# Approximate values from a learned model (not simulated directly)

| formula | symmetry | theory | remark | result |
|---|---|---|---|---|
| amorphous Se0.49As0.27Ge0.13Sb0.11 | - | ML-r2SCAN+D3 | a learned potential made the glass | formation energy -0.07 eV/atom |
| BaCaGa2Si2 | P-3m1, trigonal | ML-DFT (r2SCAN) | - | plasma frequency 3.73 eV |
| Au2CdPt2 | R-3m, rhombohedral | ML-DFT (r2SCAN) | - | formation energy -0.14 eV per atom |
| LaInO3/Sr0.5Ca0.5ZrO3 heterojunction on a (001) KTa0.5Sb0.5O3 substrate | - | an ML model of a dielectric-dependent hybrid + SOC | this method failed a lab check | electron barrier from the first layer into the second 0.33 eV |